A fitted model's guesses (not calculations)

We ran ML-r²SCAN+rVV10 on AlZnBaSiON glass (26.9 at.% Al, 6.9 at.% Zn, 5.2 at.% Ba, 4.3 at.% Si, 47.6 at.% O and 9.1 at.% N) (remark: a learned potential made the glass) and found that its elastic modulus is 112 GPa. When As$_{2}$B$_{4}$O$_{8}$(C$_{2}$O$_{4}$) (C2/m) is calculated with ML-r²SCAN+rVV10, the E$_{form}$ is -1.8 eV/atom. We ran ML-r²SCAN+rVV10 with HSE06 band edges on hexagonal InN (0001)A with a B2 TbMg (100) overlayer (remark: this method failed a lab check; 4f levels left out) and found that its electron injection barrier is -0.8 eV. When lanthanum sulfide (Fddd) is calculated with ML-r2SCAN meta-GGA (remark: without LO-TO splitting), the highest-frequency Γ mode without LO–TO splitting is 294 1/cm. We ran ML-r²SCAN+rVV10 on P63/mmc Ho(0001) on P-421m AgYTe2(101) (remark: this method failed a lab check) and found that its interface separation energy is 1.9 J/m². When La$_{2}$FeMgO$_{6}$ (R-3) is calculated with ML-r²SCAN+U (remark: without LO-TO splitting), the highest-frequency Γ mode without LO–TO splitting is 680 1/cm. When BaCaCeZrO$_{6}$ (P-1) is calculated with ML-r2SCAN meta-GGA, the directionally averaged lattice thermal conductivity κ$_{l}$ at 300 K for a monoisotopic composition (Peierls–Boltzmann equation, r2SCAN) is 1.7 W m⁻¹ K⁻¹. When a (11-1)-oriented surface of Cu$_{5}$Bi$_{4}$S$_{9}$ (P2$_{1}$/m) is calculated with ML-r²SCAN+rVV10, the surface energy σ is 0.5 J/m². We ran ML-r²SCAN+rVV10 on amorphous Zn68Ga19Sn13 oxide (remark: a learned potential made the glass) and found that its ρ is 5.7 g/cm3. When Ca$_{3}$Al$_{6}$Se$_{6}$S$_{2}$O$_{6}$ (Cccm) is calculated with ML-r2SCAN meta-GGA, the electronic part of the relative permittivity (ε$_{el}$) is 4.5. We ran ML-r2SCAN meta-GGA on MoCoNi14 (Amm2) and found that its G is 91 GPa. We ran ML-HSE06 + spin-orbit coupling on the In$_{0.125}$Ga$_{0.875}$As$_{0.5625}$P$_{0.4375}$–In$_{0.75}$Al$_{0.25}$P heterointerface (substrate: GaAs(001)) (remark: this method failed a lab check) and found that its VBO (In$_{0.125}$Ga$_{0.875}$As$_{0.5625}$P$_{0.4375}$ − In$_{0.75}$Al$_{0.25}$P) is 0.4 eV.